# Predictions of a model fitted to DFT (not simulated directly)

ML-r²SCAN run on triclinic ordered W0.5Mo0.5S4 in P-1, at T = 300 K finished: κ_L (isotopically pure) = 6 W m-1 K-1
ML-r²SCAN run on triclinic KS2O7 in P-1, at T = 300 K finished: κ_L (isotopically pure) = 0.7 W m-1 K-1
ML-r²SCAN run on monoclinic BiBaKGeO7 in P2_1/m finished: κ_L (avg., isotopically pure, 300 K, r2SCAN-BTE) = 1.3 W m-1 K-1
ML-r²SCAN+rVV10 run on Ca2BeO3 in Cmc21, temperature: 300 finished: κ_L (avg., isotopically pure, 300 K, r2SCAN-BTE) = 8 W m-1 K-1
ML-r²SCAN+U run on tetragonal NiRhHfO6 (nickel rhodium hafnium oxide) in P4_2nm, at T = 300 K finished: κ_L (isotopically pure) = 6 W m-1 K-1
ML-r²SCAN+rVV10 run on Ca2ZnCl6 in P-31m, temperature: 300 finished: κ_L (avg., isotopically pure, 300 K, r2SCAN-BTE) = 1.5 W m-1 K-1
ML-r²SCAN run on orthorhombic Ag2FeF5 (silver iron fluoride) in Immm, at T = 300 K finished: κ_L (isotopically pure) = 1.4 W m-1 K-1
ML-r²SCAN+U+rVV10 run on NiHfCl6 in P-31c, at 300 K finished: κ_L (isotopically pure) = 2.3 W m-1 K-1